Crystal & Space group & Theory & Predicted band gap [eV] \\
\hline
Cs$_{2}$MgBr$_{4}$ & #139 & ML-HSE06 & 5.06 \\
BiAsO$_{3}$ & #13 & ML-HSE06 & 3.61 \\
ordered ZnTe$_{0.5}$Se$_{0.5}$ & #160 & ML-DD-RSH-CAM with spin-orbit coupling & 1.72 \\
Ba2Mg2Sn2GeO10 & P1 & ML-HSE06 & 4.08 \\
La$_{2}$B$_{8}$SeO$_{7}$ & #15 & ML-DD-r2SCANH with spin-orbit coupling & 3.27 \\
Tl$_{3}$Pu$_{2}$SnO$_{6}$ & #12 & ML-HSE06 & 0.00 \\
Li$_{2}$MnAsSe$_{4}$ & #82 & ML-HSE06 & 1.30 \\
BaWO4 & P2/c & ML-HSE06 & 5.39 \\
K2Sr3Mo5H15F8 & P21/c & ML-HSE06 & 3.53 \\
Gd$_{2}$Ta$_{3}$Zn$_{2}$P$_{3}$O$_{20}$ & #44 & ML-HSE06 & 4.94 \\
LaCuH$_{4}$ & #40 & ML-HSE06 & 1.35 \\
Cs$_{2}$Ca$_{2}$TeO$_{6}$ & #12 & ML-HSE06 & 4.40 \\
Ge32H28Br4MnN6O2 & P-1 & ML-HSE06 & 1.65 \\
Cu$_{2}$ZnCS$_{4}$ & #98 & ML-DD-r2SCANH with spin-orbit coupling & 2.07 \\
K$_{2}$Tl$_{2}$ZrTe$_{6}$ & #12 & ML-HSE06 & 0.65 \\
Rb2AgInCl6 & Cmm2 & ML-HSE06 & 2.76 \\